Surrogate-model predictions

Formula	Symmetry	System	Functional	Remark	Result
hexagonal La2O3	P-3m1	B_La-Zn_La complex	estimated HSE06	shallow levels aren't counted	0/-1 level below the conduction band minimum 4.25 eV
In2O3	Ia-3	In-site W with an adjacent In vacancy with charge 0, bixbyite	estimated r2SCAN	-	energy barrier for diffusion (excluding formation) 3.23 eV